Surrogate-model predictions

compound, symmetry, system, functional, remark, result
alpha-alumina, R-3c, B_{Al}–F_{i} center, estimated HSE, shallow levels aren't counted, transition level below conduction band (+2/+1) 7.75 eV
4H-silicon carbide, -, Mg_{Si}–O_{Si} center, ML-predicted HSE, -, binding energy (positive if they attract) (Mg_Si(-2) + O_Si(0) → Mg_Si–O_Si(-2)) 0.87 eV